YBiO₃ (space group Pnma) by ML-HSE06 -> electronic permittivity 4.86
GaAs0.75P0.25/In0.25Ga0.75As0.75P0.25 on Al0.5Ga0.5P(001) by ML-HSE06 with spin–orbit coupling (remark: this method failed a lab check) -> hole barrier from the first layer into the second -0.12 eV
(112̄0) GaSn₄Sb surface (space group P6₃mc) by ML-r2SCAN+rVV10 -> surface energy 0.69 J/m2
MgSb2F8 (space group C2/m) by ML-r2SCAN and r2SCAN+rVV10 -> static dielectric constant 10.8
Pu₉U₉Te₄ (space group Fm3̄m) by ML-r2SCAN -> bulk modulus 65 GPa
monolayer MoTe2 on NiSi2(110) by ML-r2SCAN+rVV10 with HSE06 band edges (remark: this method failed a lab check) -> electron barrier 0.81 eV
(113) W₂ReCrB₃ surface (space group Cmcm) by ML-r2SCAN -> surface energy 2.94 J/m2
ScTiRuO₆ (space group P3̄1c) by ML-r2SCAN -> hole mass 3.9 m_e
NiGe/β-Ga₂O₃(001) by ML-r2SCAN -> interface energy 1.60 J/m²
LiIn4GaS8 (space group F-43m) by ML-HSE06 -> estimated band gap 1.89 eV
LiAlB2O5 (space group P-1) by ML-HSE06 -> estimated band gap 7.29 eV
amorphous Zr/Na-doped SiO₂ (6 cation % Zr and 6 cation % Na) by ML-r2SCAN+rVV10 (remark: a learned potential made the glass) -> density 2.38 g/cm³
Be/6H-SiC(0001̄) by ML-r2SCAN with HSE06 band edges (remark: this method failed a lab check) -> electron barrier 1.78 eV
La₃Ir₂Zn₃ (space group Cmcm) by ML-r2SCAN -> plasma frequency 2.75 eV
Ru3AlO (space group Cmcm), (130) surface by ML-RPBE -> adsorption energy of H by RPBE -0.57 eV
ZnBeSe₂ (space group I4̄2d), native Be interstitial (Beᵢ) by ML-HSE06 (remark: further charges may be stable) -> transition level above valence band (0/-1) 3.00 eV